Machine-learning estimates, not calculations

Im-3m Ta (110)/Fm-3m ZrN (100) / ML-predicted r2SCAN+rVV10 / work of separation: 3.3 J m-2
F-43m ScPtSb (110)/P212121 Ag2GeO3 (011) / ML-predicted r2SCAN+rVV10 / work of separation: 2.26 J m-2